Machine-learning estimates, not calculations

According to ML-predicted r2SCAN+rVV10, cubic Bi2Ru2O7(111) with a tetragonal FeNi(100) overlayer has a work of separation of 2.8 J/m².
At the ML-predicted r2SCAN+rVV10 level, tetragonal Ba2Nb5O9(001) with a cubic FeCo(110) overlayer shows a work of separation of 2.17 J/m².
According to ML-predicted r2SCAN+rVV10, NiAl(110)/Ca-terminated CaSnO3(010) (remark: this method failed a lab check: a work of adhesion's change between two substrates) has a work of separation of 1.1 J/m².
According to ML-predicted r2SCAN+rVV10, cubic Pd(100) with a rhombohedral NiS(10-11) overlayer has a work of separation of 2.62 J/m².